Properties predicted by machine learning (not calculations)

Calculations on Bi3Co on amorphous HfO2 with 2 O/nm² between them with ML-r²SCAN (remark: a learned potential made the glass) yield a W_sep (unrelaxed) of 1.09 J m-2.
With ML-r2SCAN+rVV10 with HSE06 band edges, we obtain for monolayer BiOI on Ag(111) (remark: this method failed a lab check) an n-type SBH of -0.57 eV.
With ML-r2SCAN+rVV10 with HSE06 band edges, we obtain for Fd-3m La2Zr2O7(110) on P63/mmc BaAgSb(0001) a valence band offset ΔEv (positive if lower in BaAgSb) of -4.71 eV.
Calculations on the crystalline Mo₃ZrC₄/amorphous HfO₂ interface with ML-r²SCAN (remark: a learned potential made the glass) yield a W_sep (unrelaxed) of 1.62 J m-2.
Calculations on S and Mg on each other's sites in MgS (Pnma) (charge: 0) with ML-r2SCAN+rVV10 yield a site-exchange energy for two neighboring atoms of 6.26 eV.
With ML-r²SCAN, we obtain for tetragonal Fe₃Ir₆Ru₃V₄ (P4/mmm) a plasma frequency of 3.75 eV.
Calculations on a-Ge₁₈As₁₆Se₆₆ with ML-r²SCAN (remark: a learned potential made the glass) yield an εs of 8.7.
With ML-r²SCAN, we obtain for monoclinic Ag₅Ga₅Ge₄Y₈ (P2/m) an E_f of -0.67 eV/atom.
Calculations on the BaY/amorphous Al₂O₃ interface with ML-r²SCAN (remark: a learned potential made the glass) yield a W_sep (unrelaxed) of 2.60 J m-2.
Calculations on K2Si5B5N12 (P63/mmc) with ML-r²SCAN yield a bulk modulus B of 101 GPa.
With ML-r2SCAN with HSE06's shift, we obtain for a-Ge₂₁Te₄₀Se₃₉ (remark: a learned potential made the glass; this method failed a lab check) a predicted Tauc band gap of 0.98 eV.
Calculations on a-Ti₁₉Sn₁₇Te₄₀Se₂₄ with ML-r2SCAN+rVV10 (remark: a learned potential made the glass) yield a gravimetric density of 5.33 g/cm3.
With ML-HSE, we obtain for elpasolite F₆InK₂Na a high-frequency dielectric constant ε∞ of 1.96.
With ML-r2SCAN+rVV10 with HSE06 band edges, we obtain for monolayer ZrNCl on Pd(100) (remark: this method failed a lab check) an n-type SBH of 0.20 eV.
Calculations on orthorhombic Au₂La₃Sc (Ibam) with ML-r²SCAN yield a plasma frequency of 2.56 eV.
Calculations on monoclinic Ca₂Ir₂Sn₃Zn (Cm) with ML-r²SCAN yield an E_f of -0.58 eV/atom.